Estimated by a model fitted to DFT

Calculations on MnPt (110) [P4/mmm]/Th2N2Te (103) [I4/mmm] with ML-estimated r²SCAN+rVV10 (remark: this method failed a lab check: work of separation) yield an ideal work of separation of 1.77 J/m^2.